According to ML-r2SCAN, PRuO5 (No. 12) has a lead of parallel spins over the best other order of -103 meV per magnetic atom.
At the ML-r2SCAN level, Mn3CoAg6Rh6Au4 (P-42m) shows an interband ε2 (5 eV) of 5.3.